Crystal  Method  Interfacial energy σ [J/m^2]
YNi$_{3}$ on 6H-SiC(0001)  ML-r2SCAN  1.10
NiP on InAlP2(001)  ML-r2SCAN  1.12
CoSi on InGaP$_{2}$(001)  ML-r2SCAN  1.65
TiSb2 on diamond(001)  ML-r2SCAN  3.93
Rh$_{2}$Sn on ZnTe(110)  ML-r2SCAN  0.82
ErAs on GaSb(110)  ML-r2SCAN  0.68
CuAl$_{2}$ on SiGe(110)  ML-r2SCAN  1.00
Be5Au on Ge(111)  ML-r2SCAN  0.83
AgZn on SiGe(110)  ML-r2SCAN  0.87
IrGe on InAlAs$_{2}$(001)  ML-r2SCAN  0.94
YGa$_{6}$ on diamond(110)  ML-r2SCAN  3.53
Mo$_{3}$Si on InP(110)  ML-r2SCAN  1.37
WNi$_{4}$ on Ga$_{2}$AsP(001)  ML-r2SCAN  0.64
ZrRh$_{3}$ on Si(100), with segregated F  ML-r2SCAN  -1.72
VSb$_{2}$ on AlN(000-1)  ML-r2SCAN  2.00
Mo3Ga on c-BN(110)  ML-r2SCAN  4.03
NbAu2 on CdTe(110)  ML-r2SCAN  1.00
HfPd$_{3}$ on β-Ga$_{2}$O$_{3}$(001)  ML-r2SCAN  0.74
AuIn$_{2}$ on AlN(000-1)  ML-r2SCAN  1.95
RhSi on F-terminated diamond(110)  ML-r2SCAN  -3.03
V$_{3}$Pd on 4H-SiC(000-1)  ML-r2SCAN  1.43
Ni$_{2}$In on AlGaN$_{2}$(000-1)  ML-r2SCAN  1.52
Ni$_{2}$Ge on ZnTe(001)  ML-r2SCAN  1.24
ScAg$_{4}$ on CdTe(001)  ML-r2SCAN  0.13